Within ML-r²SCAN, Mo₆Mg₄Ag₃O₂₄ [P1̄] is found to have a plasma frequency ωp of 0.27 eV.
Pt₂PdBiCoFe [P4/mmm] was studied in ML-r²SCAN, where its plasma frequency ωp equals 4.79 eV.
Within ML-r²SCAN, Sn₅Ni₆FeGd₄As₃ [P4/mmm] is found to have a plasma frequency ωp of 2.76 eV.
Pd₅IrSn₆ [Cmmm] was studied in ML-r²SCAN, where its plasma frequency ωp equals 5.58 eV.
Zr2TiAl3 [R-3m] was studied in ML-r²SCAN, where its plasma frequency ωp equals 2.60 eV.
Within ML-r²SCAN, Ba8SnGe3Bi10 [Cm] is found to have a plasma frequency ωp of 1.47 eV.
Within ML-r²SCAN, CoZr2 [I4/mcm] is found to have a plasma frequency ωp of 2.88 eV.
Within ML-r²SCAN, PtUP [P6̄m2] is found to have a plasma frequency ωp of 2.21 eV.
Bi₂Zr₇ [P6̄2m] was studied in ML-r²SCAN, where its plasma frequency ωp equals 1.91 eV.
Within ML-r²SCAN, Ca₂Ni₉As [P4/mmm] is found to have a plasma frequency ωp of 2.70 eV.
IrNi₂Sc₄ [R3̄m] was studied in ML-r²SCAN, where its plasma frequency ωp equals 3.58 eV.
Within ML-r²SCAN, Zr₂Zn₂Si₂Sn₁₀Sb [P3̄] is found to have a plasma frequency ωp of 3.47 eV.